a-Si-Y-O-N (cation ratio Si:Y = 70:30, N/(N+O) = 0.3) | ML-r2SCAN with HSE06's shift (remark: a learned potential made the glass; this method failed a lab check) | estimated Tauc gap: 4.99 eV
amorphous Si49Se34S17 | ML-r2SCAN with HSE06's shift (remark: a learned potential made the glass; this method failed a lab check) | estimated Tauc gap: 2.10 eV
amorphous Sb34Si29Te37 | ML-r2SCAN with HSE06's shift (remark: a learned potential made the glass; this method failed a lab check) | estimated Tauc gap: 0.59 eV
a-W–Ga–Se (28 at.% W, 6 at.% Ga and 66 at.% Se) | ML-r2SCAN with HSE06's shift (remark: a learned potential made the glass; this method failed a lab check) | estimated Tauc gap: 1.85 eV
a-NaAlTiOx (Na:Al:Ti = 46:31:23) | ML-r2SCAN with HSE06's shift (remark: a learned potential made the glass; this method failed a lab check) | estimated Tauc gap: 4.85 eV
a-Si-Ca-O-N (cation ratio Si:Ca = 72:28, N/(N+O) = 0.52) | ML-r2SCAN with HSE06's shift (remark: a learned potential made the glass; this method failed a lab check) | estimated Tauc gap: 5.04 eV
a-BiScZrOx (Bi:Sc:Zr = 48:35:17) | ML-r2SCAN with HSE06's shift (remark: a learned potential made the glass; this method failed a lab check) | estimated Tauc gap: 3.47 eV
a-BiGaPbOx (Bi:Ga:Pb = 66:25:9) | ML-r2SCAN with HSE06's shift (remark: a learned potential made the glass; this method failed a lab check) | estimated Tauc gap: 3.13 eV
a-Si–As–Se (44 at.% Si, 19 at.% As and 37 at.% Se) | ML-r2SCAN with HSE06's shift (remark: a learned potential made the glass; this method failed a lab check) | estimated Tauc gap: 1.78 eV
a-LiCaBOx (Li:Ca:B = 50:37:13) | ML-r2SCAN with HSE06's shift (remark: a learned potential made the glass; this method failed a lab check) | estimated Tauc gap: 5.11 eV
amorphous As22Ge27Se51 | ML-r2SCAN with HSE06's shift (remark: a learned potential made the glass; this method failed a lab check) | estimated Tauc gap: 1.30 eV
a-Ga–Te–Se (37 at.% Ga, 48 at.% Te and 15 at.% Se) | ML-r2SCAN with HSE06's shift (remark: a learned potential made the glass; this method failed a lab check) | estimated Tauc gap: 1.03 eV